# ML estimates for materials that may not exist (not first-principles results)

We ran ML-r²SCAN on amorphous Au44W16B31Ga9 (remark: a learned potential made the glass; the modulus is about 15% above a fully relaxed glass's) and found that its Young's modulus is 100 GPa. When the (100) surface of Ca5Mg5Zn2O12 (C2/m) (from the bulk band edges) is calculated with ML-r²SCAN, the ionization energy is 4.59 eV. When orthorhombic Hf2ReN2 (Ima2) is calculated with ML-PBEsol, the shear modulus is 158 GPa. When the (111) face of orthorhombic YSi2 (yttrium disilicide) (Fddd) is calculated with ML-PBEsol, the work function is 4.03 eV. When HfWAl6 (P4/mmm) is calculated with ML-r²SCAN, the plasma frequency is 2.73 eV. We ran ML-r²SCAN+rVV10 on a (10-14)-oriented rhombohedral Mn2PdN surface (R-3m) and found that its work function is 4.04 eV. We ran ML-HSE06 on a native phosphorus interstitial in tetragonal ZnGeP2 (ZGP) (I-42d) (remark: further charges may be stable) and found that its transition level above valence band (+1/0) is 0.85 eV. When monolayer MoS2 on NbSe2 is calculated with ML-r²SCAN+rVV10, the unrelaxed work of separation is 0.30 J/m². When α-hafnium nitride bromide is calculated with ML-r²SCAN, the formation energy is -1.90 eV per atom. When cubic TiN (100)/defect chalcopyrite ZnIn2Se4 (001), fit 4 is calculated with ML-r²SCAN+rVV10 with HSE06 band edges (remark: this method failed a lab check), the electron barrier is 0.15 eV. When a TiGe2/GaAs (100) stack is calculated with ML-r²SCAN, the interface energy is 0.92 J/m². When tungsten incorporated on the tantalum sublattice in monoclinic Mg2TaN3 (C2/m) is calculated with ML-r²SCAN with HSE06 band edges (remark: further charges may be stable), the transition level above valence band (+1/0) is 1.82 eV. We ran ML-r²SCAN on hexagonal RePt (P-6m2) and found that its bulk modulus is 336 GPa. We ran ML-r²SCAN on rhombohedral Sc2U2TeSe (R3m) and found that its plasma frequency is 1.96 eV. When a (100)-oriented monoclinic Zn3In2Se6 surface (P2/m) is calculated with ML-r²SCAN+rVV10, the surface energy is 0.43 J/m². When a (100)-oriented monoclinic FrCu2ICl2 surface (P21/m) is calculated with ML-r²SCAN+rVV10, the surface energy is 0.21 J/m².